{"formula": "CuAlGeTe4", "sg": "I-4, No. 82", "case": "temperature: 300", "xc": "ML-r²SCAN+rVV10", "mean lattice thermal conductivity with one isotope of each element at 300 K by the Boltzmann equation in r2SCAN [W/(m K)]": 5.6}
{"formula": "ZnSbAsO4", "sg": "Pbam, No. 55", "xc": "ML-r²SCAN+rVV10", "formation energy [eV/atom]": -1.46}
{"formula": "Ag(111)/monolayer ZrSe3", "xc": "ML-r²SCAN+rVV10", "unrelaxed work of separation [J/m²]": 1.15}
{"formula": "LaCu2InO5(11-1)", "sg": "Pc, No. 7", "case": "from the bulk band edges", "xc": "ML-HSE06", "ionization potential [eV]": 5.84}
{"formula": "CsLiCdSe2", "sg": "P1, No. 1", "xc": "ML-r²SCAN+rVV10", "mean lattice thermal conductivity with one isotope of each element at 300 K by the Boltzmann equation in r2SCAN [W/(m K)]": 0.81}
{"formula": "KBa2LaF8(110)", "sg": "I4/mmm, No. 139", "xc": "ML-r²SCAN", "ionization potential [eV]": 7.37}
{"formula": "LiScTiO4", "sg": "P4_122, No. 91", "xc": "ML-r²SCAN", "remark": "without LO-TO splitting", "highest zone-center phonon [cm-1]": 742}
{"formula": "K6Bi2O", "sg": "C2/c, No. 15", "xc": "ML-HSE06 with spin-orbit coupling where it matters, over all directions", "electron effective mass [m_e]": 0.207}
{"formula": "a-Nb-Ti-Ta-O (cation ratio Nb:Ti:Ta = 62:27:11)", "xc": "ML-r²SCAN+rVV10", "remark": "a learned potential made the glass", "density [g/cm³]": 4.59}
{"formula": "LaGe3", "sg": "P31", "case": "La migration by the vacancy mechanism, path: the easiest", "xc": "ML-r²SCAN on a learned potential's paths", "migration barrier [eV]": 1.76}
{"formula": "a-Sc-Si-Al-Ti-O (cation ratio Sc:Si:Al:Ti = 55:26:14:5)", "xc": "ML-r²SCAN", "remark": "a learned potential made the glass", "estimated gap with tail states [eV]": 3.68}
{"formula": "SrHCl(001) [P4/nmm]/SiC(100) [F-43m] interface", "xc": "ML-r²SCAN+rVV10", "remark": "this method failed a lab check", "work of separation [J/m²]": 0.92}